# Values estimated by a neural network for possibly hypothetical materials (not calculations)

Within ML-r²SCAN+rVV10, amorphous Si₀.₇₁Al₀.₂₉O₁.₀₈₇N₀.₅₁₂ (remark: a learned potential made the glass) is found to have a volumetric mass density of 2.7 g cm⁻³.